Estimated by a model fitted to DFT

ML-predicted r²SCAN+rVV10 predicts that hexagonal LaCu2(10-11) grown on half-Heusler VFeSb(110) (remark: this method failed a lab check: work of separation) has a work of separation per unit area of 2.58 J m⁻².
ML-predicted r²SCAN+rVV10 gives P63/mmc Ti2GaN(0001) on C2/c NdNbO4(22-1) (remark: this method failed a lab check: work of separation) a work of separation per unit area of 2.65 J m⁻².